Surrogate-model predictions

With ML-predicted HSE06, we obtain for a complex of Re substituting for Hf and a Cr_i interstitial in ferroelectric orthorhombic HfO2 (remark: shallow levels aren't counted) a transition level for -3/-4 relative to the VBM of 5.5 eV.

Calculations on substitutional B on the C site and Br substituting for Si side by side in 4H-SiC with ML-predicted HSE06 (remark: shallow levels aren't counted) yield a -1/-2 charge-state transition energy above the VBM of 3.1 eV.